To the reader: each result here is what a machine-learned model estimates the named functional would give, not a calculation or measurement. Some random noise has been added.

Within estimated HSE06, the binding energy of the complex (positive = bound) for neutral defects for Cu on Si's site next to interstitial Al in diamond cubic Si (Fd-3m) comes to 3.1 eV.
Estimated total association energy (energy released when the vacancy and all dopants come together, all species neutral) for a vacancy whose nearest neighbours include two In and one Zn in diamond-cubic germanium (Fd-3m, no. 227) (estimated HSE06): 2.9 eV.
Using estimated HSE06, we find that the binding energy (positive if they attract) (between neutral defects) for a vacancy of Ge next to interstitial Mn in zinc-blende SiGe (F-43m, an ordered alloy) is 3.0 eV.
With exchange and correlation described by estimated HSE06, the stepwise interstitial binding energy for diamond cubic silicon containing interstitial chromium attached to a cluster of two Bi substituted next to a vacancy (remark: all defects neutral) is 2.0 eV.
The value we adopt for the estimated HSE06 binding energy (positive if they attract) (between neutral defects) of Mg on Si's site next to Zr on Si's site in diamond cubic Si (Fd-3m) is about 2.4 eV.
System: a vacancy whose nearest neighbours include one Al and one N in Ge; functional: estimated HSE06; total neutral-cluster binding energy: 2.2 eV.
Q: What is the estimated HSE06 binding energy (positive if they attract) (between neutral defects) for a defect pair of Nb at the Ge position and interstitial H (Nb_Ge–Hᵢ) in zinc-blende Si₀.₅Ge₀.₅ (atomically ordered alloy)? A: about 1.6 eV.
For a vacancy with two B on neighbouring lattice sites in diamond-cubic Ge (Fd-3m) with an interstitial tantalum atom attached (remark: all defects neutral), the estimated HSE06 interstitial-to-cluster binding energy is 4.8 eV.
In estimated HSE06, the E_bind (neutral pair from neutral constituents, > 0 is attractive) associated with the complex formed by a W interstitial defect and Pt on the Si site in zinc-blende GeSi (an ordered alloy) is 1.51 eV.
Within the estimated HSE06 approximation, the binding energy (positive if they attract) (between neutral defects) for a Na–S defect pair (Na_Si–S_Si) in elemental silicon-I takes the value 3.6 eV.
System: hydrogen at an interstitial site bound to a monovacancy with four Zn substituted in its first shell in α-Ge (remark: all defects neutral); functional: estimated HSE06; interstitial-to-cluster binding energy: about 2.61 eV.
When the vacancy-centred Se2V cluster in Ge after capturing iron at an interstitial site is treated with estimated HSE06, the trapping energy (energy released when the neutral cluster binds one more neutral interstitial) is 2.7 eV.
